Surrogate-model predictions for known or invented materials:

With ML-DFT-r2SCAN, we obtain for FeCr3P3N [R3m] an Im ε_inter at ħω = 1 eV of 23.
Calculations on Pt3HfEr2 [Immm] with ML-DFT-r2SCAN yield an Im ε_inter at ħω = 1 eV of 28.
With ML-DFT-r2SCAN, we obtain for Ru2Ag6Cd3Ti9Y4 [P-6] an Im ε_inter at ħω = 1 eV of 41.
Calculations on HfFeGe2Pt3W [P-3m1] with ML-DFT-r2SCAN yield an Im ε_inter at ħω = 1 eV of 32.
Calculations on Co7Zr6NdSi5 [Cmcm] with ML-DFT-r2SCAN yield an Im ε_inter at ħω = 1 eV of 34.
With ML-DFT-r2SCAN, we obtain for Sr4Al4Si3Ni4Ir [R-3m] an Im ε_inter at ħω = 1 eV of 23.
Calculations on Ba3PdSb4 [Immm] with ML-r²SCAN+rVV10 yield an Im ε_inter at ħω = 1 eV of 10.
With ML-DFT-r2SCAN, we obtain for Pt4Sr [Imma] an Im ε_inter at ħω = 1 eV of 45.